Neural-network predictions for real and hypothetical materials (not first-principles results):

| Crystal | Symmetry | Case | Functional | Remark | Result |
|---|---|---|---|---|---|
| Y2PtGe6(001) surface | No. 64 | - | ML-r2SCAN | - | work function 4.61 eV |
| a-Ge0.05As0.38Sb0.07Se0.5 | - | - | ML-r2SCAN | a learned potential made the glass | static dielectric constant 12.8 |
| Mg3Ti2Al16PtAu | Fmmm | - | ML-r2SCAN | - | plasma frequency 3.65 eV |
| Pt2AlSe3 | No. 164 | - | ML-r²SCAN+rVV10 | - | estimated band gap 0.00 eV |
| Si7Pb3C10(110) surface | No. 122 | - | ML-r2SCAN | - | surface energy 1.89 J/m² |
| Hf3Zr2P4(31-2) surface | No. 12 | - | ML-r2SCAN | - | surface energy 1.19 J/m² |
| Li2Zn2Al7P9 | No. 44 | - | ML-LAK | - | energy of formation -0.66 eV per atom |
| Ti14Be2B14PC4 | No. 82 | - | ML-r2SCAN | - | mean linear thermal expansion at 300 K 5.8 ppm/K |
| LaHg | Pm-3m | - | ML-r2SCAN | - | resistivity at 300 K 62 μΩ cm |
| P4O7S | No. 2 | - | ML-r2SCAN | - | shear modulus 5.3 GPa |
| film of Ir (111) on fluorite-structured NiSi2 (110) | - | - | ML-r²SCAN+rVV10 | this method failed a lab check | work of separation 4.36 J/m² |
| monoclinic Al2Ge2O7 (110) on tetragonal CuGaTe2 (110) | - | - | ML-r²SCAN+rVV10 with HSE06 band edges | - | valence offset (film less substrate) -3.73 eV |
| Pm-3n Nb3Te(100) on P21/c Ba2Bi2O5(10-1) | - | - | ML-r²SCAN+rVV10 with HSE06 band edges | this method failed a lab check | electron barrier 0.23 eV |
| Ag3AuTe2 | No. 214 | neutral Au vacancy defect (v(Au)), Au-rich conditions | ML-r2SCAN | - | defect formation energy 0.53 eV |
| Na8V8AsPb8N7 | Cm | - | ML-r2SCAN | - | shear modulus 22.1 GPa |
| BaCu2BS4 | No. 121 | - | ML-r2SCAN | - | bulk modulus 73 GPa |
| BAs (001) contacted by TiGa3 | - | - | ML-r2SCAN | - | interface energy 1.12 J/m² |
| langbeinite-type Cs2Mg2W3O12 | - | - | ML-HSE06 | - | estimated band gap 6.45 eV |
| tetragonal Sn (100) on monoclinic AlGa3N4 (010) [wurtzite (11-20)] | - | - | ML-r²SCAN+rVV10 | this method failed a lab check | work of separation 1.11 J/m² |
| film of orthorhombic Pd3B (001) on tetragonal Ga2Te5 (100) | - | - | ML-r²SCAN+rVV10 with HSE06 band edges | this method failed a lab check | electron barrier 0.92 eV |
| MgSc(CN2)N(100) surface | No. 11 | from the bulk band edges | ML-HSE06 | - | ionization potential 5.51 eV |
| film of Pb (001) on rock salt-structured BaO (110) | - | - | ML-r²SCAN+rVV10 | this method failed a lab check | work of separation 0.84 J/m² |
| bilayer MgTiS3 | - | - | ML-r²SCAN+rVV10 | this method failed a lab check | work of separation 0.307 J/m² |
| ZrVSb | No. 62 | - | ML-r2SCAN | - | bulk modulus 119 GPa |